# Predictions of a model fitted to DFT

ML-r2SCAN predicts that one oxygen and one tantalum atom with their lattice sites swapped in Pb₂Ta₂O₇ (lead pyrotantalate) (R3̄m) (charge: 0) has an energy to exchange two nearby atoms of 9.20 eV. ML-r²SCAN+rVV10 gives the Vac_S× defect in Cu₂Dy₃La₃Si₂S₁₄ (P3) (S-rich) a defect formation energy of 3.05 eV. ML-r2SCAN predicts that the hafnium tantalum nitride HfTa₅N₃ (Cm) has a plasma frequency of 3.65 eV. ML-r2SCAN predicts that α-metaboric acid (BO₂H) (remark: without LO-TO splitting) has a top optical phonon of 3611 cm-1.